Machine-learning estimates, not calculations

film of ThOSe(001) [P4/nmm] on SnTe(100) [Fm-3m] by estimated r2SCAN+rVV10 → work of interfacial separation 0.32 J/m2